# Surrogate-model predictions for possibly hypothetical materials

We ran ML-r²SCAN on amorphous SnZnGaOx (Sn:Zn:Ga = 68:17:15) (remark: a learned potential made the glass) and found that its dielectric constant κ (static) is 14.
We ran ML-r²SCAN on amorphous HfZnMgOx (Hf:Zn:Mg = 39:39:22) (remark: a learned potential made the glass) and found that its dielectric constant κ (static) is 16.
We ran ML-r²SCAN on amorphous HfGeAlOx (Hf:Ge:Al = 73:14:13) (remark: a learned potential made the glass) and found that its dielectric constant κ (static) is 16.
We ran ML-r²SCAN on amorphous Si80Fe20 at 2.516 g/cm³ (remark: a learned potential made the glass) and found that its dielectric constant κ (static) is 20.
When amorphous SnInGeOx (Sn:In:Ge = 53:30:17) is calculated with ML-r²SCAN (remark: a learned potential made the glass), the dielectric constant κ (static) is 14.
We ran ML-r²SCAN on amorphous Si88Na7Zr5 oxide (remark: a learned potential made the glass) and found that its dielectric constant κ (static) is 4.5.
We ran ML-r²SCAN on amorphous SiZnOx (Si:Zn = 67:33) (remark: a learned potential made the glass) and found that its dielectric constant κ (static) is 5.8.
When amorphous Hf–Te (38 at.% Hf and 62 at.% Te) is calculated with ML-r²SCAN (remark: a learned potential made the glass), the dielectric constant κ (static) is 19.
When amorphous Si-Al-O-N (cation ratio Si:Al = 68:32, N/(N+O) = 0.73) is calculated with ML-r²SCAN (remark: a learned potential made the glass), the dielectric constant κ (static) is 9.
We ran ML-r²SCAN on amorphous Si–O–H (70 at.% Si, 8 at.% O and 22 at.% H, ρ = 2.207 g/cm³) (remark: a learned potential made the glass) and found that its dielectric constant κ (static) is 12.
We ran ML-r²SCAN on amorphous In38Mg24Co22Ga16 oxide (remark: a learned potential made the glass) and found that its dielectric constant κ (static) is 14.
When amorphous TiTaBaOx (Ti:Ta:Ba = 67:27:6) is calculated with ML-r²SCAN (remark: a learned potential made the glass), the dielectric constant κ (static) is 26.
When amorphous Si64W13B13Ca10 oxide is calculated with ML-r²SCAN (remark: a learned potential made the glass), the dielectric constant κ (static) is 5.2.
We ran ML-r²SCAN on amorphous BaZnSiOx (Ba:Zn:Si = 41:31:28) (remark: a learned potential made the glass) and found that its dielectric constant κ (static) is 12.
When amorphous magnesium aluminum oxide (Al/(Mg+Al) = 0.07) is calculated with ML-r²SCAN (remark: a learned potential made the glass), the dielectric constant κ (static) is 10.
We ran ML-r²SCAN on amorphous silicon magnesium oxide (Mg/(Si+Mg) = 0.17) (remark: a learned potential made the glass) and found that its dielectric constant κ (static) is 4.7.
When amorphous Al65Mg30Si5 oxide is calculated with ML-r²SCAN (remark: a learned potential made the glass), the dielectric constant κ (static) is 9.
When amorphous Ga61Si39 oxide is calculated with ML-r²SCAN (remark: a learned potential made the glass), the dielectric constant κ (static) is 8.
We ran ML-r²SCAN on amorphous yttrium boron bismuth oxide (Y0.4B0.37Bi0.23O1.5) (remark: a learned potential made the glass) and found that its dielectric constant κ (static) is 16.
We ran ML-r²SCAN on amorphous SiBiGeTiOx (Si:Bi:Ge:Ti = 40:34:13:13) (remark: a learned potential made the glass) and found that its dielectric constant κ (static) is 12.
When amorphous SiLaYNbOx (Si:La:Y:Nb = 55:36:5:4) is calculated with ML-r²SCAN (remark: a learned potential made the glass), the dielectric constant κ (static) is 12.
When amorphous SiSrGeOx (Si:Sr:Ge = 71:18:11) is calculated with ML-r²SCAN (remark: a learned potential made the glass), the dielectric constant κ (static) is 6.0.
When amorphous In–Te–Se (7 at.% In, 27 at.% Te and 66 at.% Se) is calculated with ML-r²SCAN (remark: a learned potential made the glass), the dielectric constant κ (static) is 19.
When amorphous Si-Zr-Al-Sr-O-N (cation ratio Si:Zr:Al:Sr = 57:22:14:7, N/(N+O) = 0.44) is calculated with ML-r²SCAN (remark: a learned potential made the glass), the dielectric constant κ (static) is 11.